Provenance: each value below was estimated by a machine-learned model emulating the named method, and none was calculated or measured. Some random noise has been added.

For interstitial vanadium at the buried interface of Mo-covered Ge(100) (remark: an idealized interface), surrogate DFT (r2SCAN) gives the dopant segregation energy as -2.9 eV.
If you need the energy of segregation (dopant at the optimal interface site minus dopant in the semiconductor) for one Cl atom in an interstitial position located at the Si(111)/Y2In boundary (remark: an idealized interface), surrogate DFT (r2SCAN) gives -4.4 eV.
For reference, the surrogate r²SCAN+rVV10 relaxed adhesion energy (work per area to split the interface, minimized over which surface keeps the impurity) for the Cr(110)/rock salt-type LiCl(001) junction incorporating 7.8 Zr atoms per square nanometre (remark: this method failed a lab check: a work of adhesion's change between two substrates) is 0.74 J/m^2.
If you need the segregation energy (minimum dopant energy over interface sites minus its energy within the semiconductor) for Nb at an interstitial site where LaGe (relaxed from COD 7222537) meets Si(110) (remark: an idealized interface), surrogate DFT (r2SCAN) gives -2.72 eV.
We consider the Au_Ti–Bi_O complex in rutile TiO2, for which the surrogate hybrid DFT (HSE06) binding energy of the complex for neutral pair from neutral constituents (positive if bound) is about 4.0 eV.
The binding energy (positive = bound) for neutral pair from neutral constituents that surrogate hybrid DFT (HSE06) assigns to a Cu–Co defect pair (Cu(Zr)–Co(i)) in ZrSiO4 (I41/amd, no. 141) is about 6.51 eV.
The surrogate DFT (r2SCAN) functional places the work of separation (relaxed separated slabs minus the joined interface, per unit area, with the impurity on its preferred side) for the interface between TiN(001) and anti-CdI2-type Ta2C(01-12) containing 13.3 atoms of B per square nanometre (remark: not checked against measurements) at 2.1 J/m^2.
Note that the surrogate hybrid DFT (HSE06) association energy (positive = bound) for neutral defects for the complex formed by vanadium in an interstitial position and an As-on-Ti substitution in tetragonal O3SrTi (I4/mcm) is about 1.5 eV.
The predicted pair binding energy for neutral pair from neutral constituents (isolated defects minus complex) for Al<sub>Cu</sub>–Mo<sub>i</sub> in cuprite Cu<sub>2</sub>O, using surrogate hybrid DFT (HSE06), is 1.6 eV.
The surrogate hybrid DFT (HSE06) cluster binding energy (isolated neutral vacancy and dopants minus the neutral cluster) for a vacancy with three Al and one S on neighbouring lattice sites in diamond-cubic Ge is 3.7 eV.
In surrogate DFT (r2SCAN), the bulk-to-interface segregation energy associated with interstitial Ru at the SiGe3(001) face beneath a layer of amorphous Dy0.6Hf0.4O1.7 (remark: an idealized interface; a learned potential made the glass) is about -1.79 eV.
The surrogate r²SCAN+rVV10 number for the film-substrate work of separation (including relaxation, with the impurity remaining on the surface where it is more stable) of RuAl(110) deposited over S at 7.4 atoms per nm² on Mg-ended cubic perovskite-type KMgF3(001) (remark: this method failed a lab check: a work of adhesion's change between two substrates) is 0.2 J/m^2.
For a system consisting of V(110) in contact with spinel-type MgAl2O4(001) across an interface containing 6.9e14 atoms/cm² of S (remark: this method failed a lab check: a work of adhesion's change between two substrates), the surrogate r²SCAN+rVV10 separation energy per unit area (after relaxation, impurity kept on the side that minimizes the energy) is 0.41 J/m^2.
For reference, the surrogate hybrid DFT (HSE06) E_b (positive means attraction) for neutral defects for substitutional Sc paired with substitutional Mo (Sc_{Si}–Mo_{Si}) in elemental silicon-I is 2.4 eV.
The entry for N_i-Ni_i in GaN records the surrogate hybrid DFT (HSE06) binding energy (positive if they attract) (between neutral defects) as 3.4 eV.
The surrogate hybrid DFT (HSE06) result for the pair binding energy (neutral pair from neutral constituents, positive if bound) of the vacancy-Mo pair (v_N–Mo_B) in c-boron nitride is about 3.8 eV.
Question: For a hydrogen interstitial neighboring a rhenium dopant on a lanthanum site (H_i–Re_La) in rhombohedral LAO, what is the E_bind for neutral pair from neutral constituents (energy released on pairing) in surrogate hybrid DFT (HSE06)? Answer: about 2.1 eV.
For the C_i defect at the MoN/Si(110) interface (remark: an idealized interface), the surrogate DFT (r2SCAN) best-site segregation energy (interface minus semiconductor interior) is about -2.11 eV.
